Estimates, from a fitted model

For each compound: ML-estimated fundamental gap [electronvolts]; ML-estimated thermal conductivity [W m⁻¹ K⁻¹]; ML-estimated bulk modulus [GPa]; ML-estimated Debye temperature θ_D [kelvins]; ML-estimated volume per atom [Å³]
In0.5P0.4Ga0.5As0.6 is 1.3, 7.1, 71, 310, 24.1
Si2Ge is 1.0, 75, 89, 500, 20.8
SrAg2Sn3Se8 is 1.1, 0.422, 40.0, 180, 26.0
KZn2BCl1.85Br0.15O3 is 6.3, 2.15, 28.0, 250, 20.7
Ag8GeO6 is 1.5, 0.96, 83, 200, 15.07
Cu2NiGeS3.6Se0.4 is 1.4, 2.07, 74, 320, 18.19
HgS0.08O0.92 is 2.1, 1.25, 49.1, 150, 17.10
CsLaTi2O6 is 3.4, 1.77, 103, 430, 13.47
Ba1.88Mn0.12CdTe3 is 1.9, 0.78, 33.3, 160, 36.1
SrIn2Ge3.99P0.01Ir4 is 0.24, 2.97, 142, 280, 18.87
K3Na4B7O14 is 5.7, 1.96, 42.7, 410, 12.25
NaEr3SiS7 is 2.9, 1.09, 70, 300, 20.1
tetragonal Li0.16ZnAg1.84SnS4 (I-4, no. 82) is 2.0, 0.92, 53, 230, 22.7
NiH4Br2O2 is 3.6, 2.07, 23.6, 250, 13.39
SrNa3MnN3 is 0.9, 2.96, 55, 380, 15.73
tetragonal ScCuGeSe4 (I-4, no. 82) is 1.2, 1.39, 41.8, 220, 23.4